Machine-learning estimates, not calculations

{"formula": "tetragonal Mo2B(001) on top of hexagonal Zr(0001)", "xc": "estimated r2SCAN+rVV10", "interfacial work of separation [J/m²]": 4.7}
{"formula": "P21/c Co2Al9(101) on Fm-3m SnF3(111)", "xc": "estimated r2SCAN+rVV10", "remark": "this method failed a lab check: work of separation", "interfacial work of separation [J/m²]": 1.4}